# Approximate values from a learned model for materials that may not exist (not first-principles results)

Calculations on RaPdF6 (R-3m) with ML-r2SCAN meta-GGA yield a formation energy of -2.59 eV/atom.

With ML-r2SCAN meta-GGA, we obtain for Ru-doped Al at 600 K a free energy of segregation to grain boundaries of -0.48 eV.